Formula & Symmetry & Method & Result \\
\hline
Y$_5$Hf$_2$Mg$_3$Ag$_2$Au$_3$ & No. 1 & ML-r²SCAN & intensity reflection coefficient at 450 nm 52.7 % \\
C7H9RbF4N4S2 & P-1 & ML-r2SCAN + spin-orbit coupling & spin-splitting energy ΔE (CB) 0.0 meV \\